{"compound": "amorphous As47S40Si13", "method": "ML-r²SCAN+D3", "remark": "a learned potential made the glass", "predicted band gap excluding tail states [eV]": 1.88}
{"compound": "eta-CMo4Ni2", "method": "ML-r2SCAN meta-GGA", "incompressibility [GPa]": 290}
{"compound": "CuPd2Si", "space_group": "I4/mcm", "method": "ML-r2SCAN meta-GGA", "modulus of elasticity in shear [GPa]": 46.9}
{"compound": "Ge/Si1−xGex (x = 0.21875) heterojunction (substrate: Si0.75Ge0.25(110))", "method": "ML-HSE06+SOC", "remark": "this method failed a lab check", "conduction band lineup (Si0.78125Ge0.21875 measured from Ge) [eV]": -0.19}
{"compound": "AlxGa1−xSb (x = 0.6875)/InxAl1−xAs (x = 0.5625) heterojunction (substrate: In0.875Al0.125As(001))", "method": "ML-HSE06+SOC", "remark": "this method failed a lab check", "conduction band lineup (In0.5625Al0.4375As measured from Al0.6875Ga0.3125Sb) [eV]": -0.76}
{"compound": "D022 NbGa3(101)/rhombohedral Sb2Te3(0001) interface", "method": "ML-r²SCAN+rVV10 with HSE06 band edges", "remark": "this method failed a lab check", "n-type SBH [eV]": -0.13}
{"compound": "(1-10)-oriented Cu5FTe2 surface", "space_group": "P-1", "method": "ML-r²SCAN+rVV10", "E_vac − EF [eV]": 4.75}
{"compound": "amorphous Si0.6Ta0.21Sr0.19OxNy (N/(N+O) = 0.35)", "method": "ML-r2SCAN meta-GGA", "remark": "a learned potential made the glass", "formation energy E_f [eV atom⁻¹]": -2.29}
{"compound": "(11-2)-oriented Al4HfO8 surface", "space_group": "C2/m", "method": "ML-r2SCAN meta-GGA", "surface energy γ [J/m^2]": 1.40}
{"compound": "BaO6PbTi2", "space_group": "R3m", "method": "ML-r²SCANh", "static k value": 105}
{"compound": "amorphous S11Se89", "method": "ML-r²SCAN+rVV10", "remark": "a learned potential made the glass", "ΔEf [eV atom⁻¹]": 0.10}
{"compound": "I4LiTl", "space_group": "I-4", "method": "ML-r²SCAN+rVV10", "effective mass of electrons [m_e]": 0.75}
{"compound": "(001)-oriented BiGaSe3 surface", "space_group": "Pnma", "method": "ML-r²SCAN+rVV10", "VBM depth below vacuum [eV]": 5.84}
{"compound": "AlMnSeTe", "space_group": "Cc", "method": "ML-HSE06 hybrid DFT", "electronic dielectric constant": 6.26}
{"compound": "Ga2SbAg7", "space_group": "Cmcm", "method": "ML-r²SCAN+rVV10", "modulus of elasticity in shear [GPa]": 23.1}
{"compound": "NaNbO2", "space_group": "P63/mmc", "system": "interstitial Zn", "method": "ML-r²SCAN with HSE06 band edges", "remark": "further charges may be stable", "(−/0) thermodynamic transition level above the valence band edge [eV]": 1.74}